Estimates from a network trained on simulations (not calculations)

Within ML-r²SCAN+rVV10 with HSE06 band edges, a film of Al(111) on Li2O(110) is found to have an n-SBH of 2.56 eV.
In(101) on LiF(001) (rock salt structure) was studied in ML-r²SCAN+rVV10 with HSE06 band edges, where its n-SBH equals 5.87 eV.